* triclinic Ca12O32RuZr7 (No. 1): ML-r2SCAN meta-GGA bulk modulus B 133 GPa
* ZrSi2/ZnO(0001): ML-r2SCAN meta-GGA γ_int -3.0 J/m²
* Li12MgZnIr4 (Cmcm), (100) surface: an ML model of the study of adsorption in HSE06+D4 (starting from r2SCAN's structures) OH adsorption energy (HSE06+D4) -2.0 eV
* cervantite (O2Sb), (100) face: an ML model of the study of adsorption in HSE06 (starting from r2SCAN's structures) adsorption energy E_ads of CO calculated with the HSE06 hybrid functional -0.2 eV
* interface of In0.0625Al0.5625Ga0.375Sb with CdS0.125Se0.875, pseudomorphic on GaSb(001): ML-HSE06 with spin–orbit coupling (remark: this method failed a lab check) conduction band offset (second layer relative to the first layer) -1.2 eV
* PtS2(0001)/CuGaS2(101) interface: ML-r2SCAN+rVV10 with HSE06 band edges valence band offset (film relative to the substrate) 0.0 eV
* orthorhombic CuKO8S2 (No. 57): ML-r2SCAN meta-GGA hole effective mass m_h* 5 m0
* orthorhombic Ca4N2RhSn (No. 38): ML-r2SCAN meta-GGA modulus of rigidity 32 GPa
* (La2O3)0.368(SiO2)0.382(Ta2O5)0.103(SrO)0.147 glass: ML-r2SCAN meta-GGA (remark: a learned potential made the glass) formation energy per atom (ΔE_f) -3.4 eV per atom
* Re3Mo gate electrode on a-ZrO2: ML-r2SCAN meta-GGA (remark: a learned potential made the glass) work per unit area to separate the interface without relaxation 3.0 J/m²
* orthorhombic CaLu2O4 (No. 62): ML-r2SCAN meta-GGA formation enthalpy -3.7 eV per atom
* orthorhombic S2SeY2 (No. 73): ML-r2SCAN+rVV10 estimated bandgap 2.3 eV
* amorphous Si25Ge9Se66: ML-r2SCAN+D3 (remark: a learned potential made the glass) estimated electronic band gap ignoring tail states 2.1 eV
* triclinic As2Cu2MnO8 (No. 2): ML-r2SCAN+U estimated bandgap 1.1 eV
* In0.3125Ga0.6875Sb/In0.4375Al0.5625P0.625Sb0.375 on GaAs(001): ML-HSE06 with spin–orbit coupling (remark: this method failed a lab check) conduction band offset (second layer relative to the first layer) 0.1 eV
* trigonal La6Pt2Rb (No. 164): ML-r2SCAN meta-GGA intraband plasma frequency 2.3 eV